| formula | space group | case | functional | remark | result |
|---|---|---|---|---|---|
| amorphous W75Al18La7 | - | - | ML-r²SCAN | a learned potential made the glass | formation energy 0.3 eV/atom |
| Zr19C16Sb4 | C2/m | (106) surface | ML-r²SCAN | - | surface energy 1.4 J/m² |
| tetragonal CaHf₃Ti₂CrN₇ | P4mm | - | ML-r²SCAN | - | bulk modulus 231 GPa |
| PaAs₂ (001) grown on CdCN₂ (011̄2), coincidence cell 2 | - | - | ML-r2SCAN+rVV10 | this method failed a lab check | work of separation 0.6 J/m² |
| tetragonal Hf₃GeO₈ | I4̄2m | Al_{Ge} | ML-r2SCAN with HSE06 band edges | further charges may be stable | transition level above valence band (0/-1) 1.0 eV |
| triclinic NbZr₁₅C₃₂ | P1 | - | ML-PBE0 | - | formation energy -0.4 eV per atom |
| (011̄2)-oriented trigonal YTh₂CS₂ surface | P3̄m1 | - | an ML model of the study of adsorption in HSE06 (starting from r2SCAN's structures) | - | adsorption energy of H by HSE06 -0.6 eV |
| orthorhombic Ca₇Sn₃Mg₂ | Cmmm | - | ML-HSE06 | - | formation energy -0.5 eV per atom |